Surrogate-model predictions.

ML-DFT-r2SCAN run on Zr29PN31 [P3m1] finished: bulk modulus K = 246 GPa
ML-r2SCAN+rVV10 with HSE06 band edges run on tin diselenide monolayer contacted by zirconium(10-10) (remark: this method failed a lab check) finished: Schottky barrier height for electrons = 0.30 eV
ML-DFT-r2SCAN run on V7Mo5AsN24 [C2, #5] finished: estimated E_g = 0.00 eV
ML-r2SCAN+rVV10 run on AuRh2Si(0001) slab [P6_3/mmc, #194] finished: electron work function = 5.05 eV